Values estimated by a neural network for real and hypothetical materials.

We ran ML-r2SCAN on CaLa2PuGePd4Au (space group P4mm) and found that its states at Fermi level with spin-orbit coupling is 0.580 per eV per atom.
When CaPd$_6$Ga$_4$ (space group P-6m2) is calculated with ML-r2SCAN, the interband ε2 (0.75 eV) is 54.
We ran ML-r2SCAN on La$_3$Mg$_3$Pd$_2$Pt (space group R3m) and found that its interband ε2 (0.5 eV) is 85.
When Na$_3$Ce$_2$Tl$_3$In$_4$S$_{12}$ (space group Cc) is calculated with ML-r2SCAN+rVV10, the electron density of states mass is 2.57 m_e.